# Machine-learning estimates (not simulated directly)

compound	space group	method	ε″(633 nm)
Ba2ZnFeO6	#225	ML-r2SCAN+U	6
La2Pt3InAl4	#115	ML-r2SCAN meta-GGA	15
AuIr2S4	#227	ML-r2SCAN meta-GGA	5
Pm2Bi4Sb	#69	ML-r2SCAN+rVV10	21
ScBe3AlAg2Sn3	P3m1	ML-r2SCAN meta-GGA	26
La8V	I4/mmm	ML-r2SCAN meta-GGA	23
Cu12Si3Zn	#123	ML-r2SCAN meta-GGA	8
Y37Co7SnSb15	Immm	ML-r2SCAN+rVV10	13
Y3Ga8	Immm	ML-r2SCAN meta-GGA	26
MgCu6Al8	#148	ML-r2SCAN meta-GGA	26
Dy3Ga4	#71	ML-r2SCAN meta-GGA	15
Ag3ScF7	Cm	ML-r2SCAN meta-GGA	0
Au4SnCl2Sb	I4/mmm	ML-r2SCAN+rVV10	18
Ba2Ta3GaAg8	#216	ML-r2SCAN meta-GGA	19
CaAlSn	Pnma	ML-r2SCAN meta-GGA	22
Pt2ZnIn	#119	ML-r2SCAN meta-GGA	15
ZrScZn2NiPt3	#119	ML-r2SCAN meta-GGA	23
Pd2CuPt	#123	ML-r2SCAN meta-GGA	18
Mg5Ni4Pd4	#87	ML-r2SCAN meta-GGA	18
BaLa6Ga4	P-6m2	ML-r2SCAN meta-GGA	25
Ti2Ni3Al	#194	ML-r2SCAN meta-GGA	26
La3Cu2Zn7	#166	ML-r2SCAN meta-GGA	21
Pt6Au	#166	ML-r2SCAN meta-GGA	20
Sc6AgAl5	#65	ML-r2SCAN meta-GGA	24
La4PbBi2Te	I-4m2	ML-r2SCAN+rVV10	10
Ag2AcSbSe4	#119	ML-r2SCAN meta-GGA	9
Dy3Ir2Te9	#71	ML-r2SCAN meta-GGA	11
FeZr5La2	#55	ML-r2SCAN meta-GGA	24
Ba4Sr6Mg5Ga15Ir20	Immm	ML-r2SCAN meta-GGA	18
Ca6Ga14Pt25Rh3	#115	ML-r2SCAN meta-GGA	22
Zr3RhSe	#63	ML-r2SCAN meta-GGA	20
Y2RhNi3	#166	ML-r2SCAN meta-GGA	24